Estimates, from a fitted model

For each compound: ML-estimated band gap E_g [electron volts]; ML-estimated α_L [10⁻⁶/K]; ML-estimated modulus of rigidity [GPa]
LiAgSnSe3 = 1.36, 10.5, 12.2
Ti₂V₂MgO₁₀ = 2.56, 6.9, 56
BGa3Sb4 = 0.73, 6.6, 39.9
MnCuLiGeSe₄ = 1.82, 8.9, 18.4
Bi₂Be₃Si₆O₁₈ = 4.92, 4.2, 55
Pb₂RbI₅ = 2.47, 36.0, 7.0
AgSbC₂N₂Br₂F₆ = 2.79, 26.7, 4.82
OsGa₆Eu₃Se₁₄ = 1.50, 11.5, 20.5